Machine-learning estimates, not calculations

Within estimated hybrid DFT (HSE06), the Be_i–Ni_i pair in 3C-silicon carbide (F-43m) is found to have an E_bind (neutral defects, energy released on pairing) of 0.63 eV.